Wherever a method is named below, the value is a machine-learned estimate of what it would give, not a calculation or measurement. Some random noise has been added.

Estimated segregation energy per dopant atom for substitutional B on the Si site at the plane of contact between La3In (relaxed from COD 1538828) and Si(001) (remark: an idealized interface) (estimated r2SCAN): about -1.05 eV.
For Co at an interstitial site paired with an extra Ag atom between lattice sites at nearest-neighbour distance in In2O3 (Ia-3), estimated HSE06 gives the complex binding energy (sum of the two neutral formation energies minus that of the neutral pair) as about 0.54 eV.
The vacancy-dopant cluster binding energy (amount by which the neutral cluster lies below all its isolated neutral parts) obtained with estimated HSE06 for a vacancy whose nearest neighbours include one N and one Se in Ge (Fd-3m) is 3.9 eV.
The interfacial work of separation (both surfaces relaxed, impurity retained by the one that binds it more strongly) that estimated r2SCAN+rVV10 assigns to the Pt(001)/IrO2(100) (rutile structure) boundary decorated with N at 0.27 monolayer coverage (remark: this method has passed no lab check, and failed one on pairs that react) is 2.69 J/m2.
For a defect pair in Si (Fd-3m) with one Pd atom in place of a host Si atom next to one vanadium atom in place of a host Si atom, the pairing energy (isolated neutral defects minus neutral pair, positive if bound) expected from estimated HSE06 is 1.9 eV.
Modelling the Ti_i defect at the buried interface of Ga-covered Si(110) (remark: an idealized interface) with estimated r2SCAN, one finds that the segregation energy (final minus initial energy as the dopant leaves the semiconductor interior for the best interface site) is -1.8 eV.
This section concerns the Al-on-Si substitution at the interface between Ga and Si(110) (remark: an idealized interface), whose bulk-to-interface transfer energy (dopant energy at the best interface site minus that in the semiconductor) in estimated r2SCAN is -0.9 eV.
The short answer is that the estimated r2SCAN work of separation after relaxation for NiAl(110) bonded to MoSi2(001) (molybdenum disilicide structure) with S at a dose of 1.3e15 cm^-2 in between (remark: not checked against measurements) is 1.86 J/m².
If you need the interstitial detachment energy (cost of moving the added interstitial far from the cluster, all species neutral) for an interstitial Pd atom bound to the vacancy-centred InV cluster in Si (Fd-3m), estimated HSE06 gives 2.8 eV.
As for F on the Ge sublattice paired with the Cd_Ge substitutional defect at nearest-neighbour distance in Ge (Fd-3m), the association energy (energy released on pairing, with all species neutral) with estimated HSE06 comes out at about 1.74 eV.
We consider a single Y atom replacing Ge paired with Ru occupying one Si site at nearest-neighbour distance in SiGe, ordered as zinc blende (the real alloy is random), for which the estimated HSE06 binding energy (energy released when two neutral defects form a neutral pair) is 1.81 eV.
